# Learned estimates of DFT results for possibly hypothetical materials

1. GdSSn (No. 186): ML-r²SCAN mean sound velocity vm 2.42 km/s
2. Li2BeGeS4 (C2221): ML-r2SCAN+rVV10 and r2SCAN piezoelectric coefficient d33 maximized over crystal orientation 2.0 pC/N
3. MgP2 (No. 96): ML-r²SCAN polaron effective mass mp* (holes) 1.41 m_0
4. Ru2GaZn9 (No. 123): ML-r²SCAN mean sound velocity vm 2.81 km/s
5. CsBaSbS3 (No. 14): ML-r2SCAN+rVV10 shifted to the HSE06 gap birefringence Δn at long wavelengths 0.145
6. MgZrO3 (magnesium zirconate) (No. 161), (11-20) surface plane, from the bulk band edges: ML-r²SCAN E_vac − E_CBM 2.22 eV
7. Zr2Co2InSb (No. 44): ML-r2SCAN shifted to the HSE06 gap absorption threshold for vertical transitions at α = 10 μm⁻¹ 1.74 eV
8. Y3AuSe2O12 (No. 15): ML-r²SCAN mh* (DOS) 8.8 m_0
9. Ag(001)/CrB-structured NbB(010): ML-r2SCAN+rVV10 separation between the metal and substrate slabs 2.31 angstrom
10. Ho2Ga4GeSe10 (No. 29): ML-r2SCAN shifted to the HSE06 gap absorption threshold for vertical transitions at α = 10 μm⁻¹ 3.00 eV
11. MnO2 (P21/c): ML-r2SCAN shifted to the HSE06 gap index of refraction at 589 nm 3.27
12. Mg3CoO4 (R-3m): ML-r2SCAN+U estimated direct band gap 3.45 eV